crystal; symmetry; system; theory; remark; result
Zr42Si26B15P17 glass; -; -; ML-DFT-r2SCAN; a learned potential made the glass; formation energy per atom (E_form) -0.66 eV atom⁻¹
CoSi2(111)/1L MoSSe (Se side down) contact; -; -; ML-r2SCAN+rVV10; -; work of separation without relaxation 0.39 J m⁻²
NaCaPO4; Pnma; -; ML-DFT-r2SCAN; -; formation energy -2.88 eV atom⁻¹
Li3Ir2Al3(0001); R3m; -; ML-RPBE; -; adsorption energy of atomic carbon at the GGA-RPBE level 2.82 eV
Al(100)/orthorhombic CaBi2Ta2O9(100); -; -; ML-r2SCAN+rVV10; this method failed a lab check; work of interfacial separation 2.60 J m⁻²
Si0.68Ba0.32O1.16N0.347 glass; -; -; ML-r2SCAN+rVV10; a learned potential made the glass; mass density ρ_m 3.75 g/cm^3
YSn3 on 4H-SiC(0001); -; -; ML-r2SCAN with HSE06 band edges; this method failed a lab check; Schottky barrier to the conduction band 1.36 eV
AgZrF5; Immm; (112) surface, from the bulk band edges; ML-DFT-HSE06; -; E_vac − E_VBM 8.19 eV
Zn2TeSe; I-42d; gallium substituting for zinc, Δμ at the growth limit of lowest defect ΔH_f; ML-r2SCAN+rVV10 with HSE06 band edges; further charges may be stable; formation energy (E_F = E_g/2) 0.31 eV
Cr2GaCoMo3O12; P3m1; diffusion of interstitial oxygen, path: the easiest; ML-r2SCAN on a learned potential's paths; -; migration barrier 0.98 eV
C4H8Br2PuO3; C2/c; -; ML-r2SCAN+rVV10; -; electron effective mass m* 28 m₀
RbAgUSe3; Cmcm; -; ML-DFT-HSE06; -; estimated band gap 2.04 eV
(SiO2)0.621(Al2O3)0.221(Ta2O5)0.159 glass; -; -; ML-DFT-HSE06; a learned potential made the glass; estimated energy gap including band tails 4.96 eV
In4GeS4; Pa-3; neutral indium vacancy, In-rich; ML-DFT-r2SCAN; -; energy of formation 3.84 eV
(Ga2O3)0.342(ZnO)0.537(ZrO2)0.121 glass; -; -; ML-r2SCAN+rVV10; a learned potential made the glass; E-modulus 103 GPa
Cu(111)/1L Bi2Se3 contact; -; -; ML-r2SCAN+rVV10; -; work of separation without relaxation 1.09 J m⁻²